# Properties predicted by machine learning for materials that may not exist (not calculations)

calcium aluminum germanide Ca4Al3Ge5 (P-6m2) by ML-r2SCAN meta-GGA → width of the hyperbolic region 0.093 eV
Zn-Ag-Ru-Pt compound ZnAg8Ru6Pt (P4/mmm) by ML-r2SCAN meta-GGA → energy of cohesion 3.98 eV per atom